Formula	Space group	Case	Theory	Remark	E(1+/0) - E_VBM [eV]
AgCuZnSnTe4	I-4	interstitial H	ML-r2SCAN+rVV10 with HSE06 band edges	further charges may be stable	0.38
Ba2O7Si2Sr	P-42_1m	substitutional phosphorus on the silicon site	ML-HSE	further charges may be stable	5.12
AgCdCuS4Si	I-4	substitutional magnesium on the copper site	ML-r2SCAN with HSE06 band edges	further charges may be stable	2.09
Ba2ZnN2	I4/mmm	C on N's site	ML-r2SCAN with HSE06 band edges	further charges may be stable	0.48